Estimates for ideal, clean interfaces

compound; theory; remark; W_sep [J/m2]
Pnnm CrB4(101) on Pm-3m ZrRu(110); ML-r²SCAN+rVV10; -; 4
R32 Ni3S2(21-31) on Pnnm CaBr2(010); ML-r²SCAN+rVV10; this method failed a lab check: work of separation; 0.3
Zr5Te6(11-20) (P-3m1)/Ti3AlC(110) (Pm-3m) junction; ML-r²SCAN+rVV10; -; 2.9
Pb(100) (Fm-3m)/AgTaF6(001) (P4_2/mcm) junction; ML-r²SCAN+rVV10; this method failed a lab check: work of separation; 0.7
Zr2N2S(0001) (P6_3/mmc)/AcOBr(001) (P4/nmm) junction; ML-r²SCAN+rVV10; -; 0.3
Ti(0001) on Nb2C(01−11); ML-r²SCAN+rVV10; this method has passed no lab check, and failed one on pairs that react; 4.3
Ce(111) on LiF(110); ML-r²SCAN+rVV10; this method failed a lab check: a work of adhesion's change between two substrates; 0.8
Pt2B(10-10) (P6_3/mmc)/BaF2(110) (Fm-3m) junction; ML-r²SCAN+rVV10; this method failed a lab check: work of separation; 0.4
Cu(111) on Zr-terminated CaZrO3(010); ML-r²SCAN+rVV10; this method failed a lab check: a work of adhesion's change between two substrates; 1.3
Nb(110) (Im-3m)/HfMo2(110) (Fd-3m) junction; ML-r²SCAN+rVV10; -; 4.5
YNiSb(110) (F-43m)/PbTi3O7(100) (P2_1/m) junction; ML-r²SCAN+rVV10; -; 1.6
Tl(0001) on Mg-terminated KMgF3(001); ML-r²SCAN+rVV10; this method failed a lab check: a work of adhesion's change between two substrates; 0.3